Estimated by a model fitted to DFT

I4/mmm Mn2Au(001) on I4/mcm Ta5Ge3(110) by estimated r2SCAN+rVV10 → separation work 3.72 J/m2
film of hexagonal Ti₂AlC (0001) on cubic LaMg₂ (110) by estimated r2SCAN+rVV10 → separation work 2.54 J/m2
film of cubic aluminum (111) on monoclinic CuAl (101̄) by estimated r2SCAN+rVV10 → separation work 2.08 J/m2
film of orthorhombic V₃B₄ (112) on orthorhombic platinum silicide (101) by estimated r2SCAN+rVV10 → separation work 3.24 J/m2
film of hexagonal niobium disilicide (101̄0) on hexagonal tantalum disilicide (101̄0) by estimated r2SCAN+rVV10 → separation work 4.62 J/m2
film of cubic barium fluoride (110) on hexagonal beryllium oxide (112̄0) by estimated r2SCAN+rVV10 → separation work 0.63 J/m2
film of orthorhombic TcP₃ (100) on orthorhombic BaAu₂P₄ (001) by estimated r2SCAN+rVV10 → separation work 1.54 J/m2
film of hexagonal Nb₅N₆ (101̄2) on cubic iridium (100) by estimated r2SCAN+rVV10 → separation work 3.47 J/m2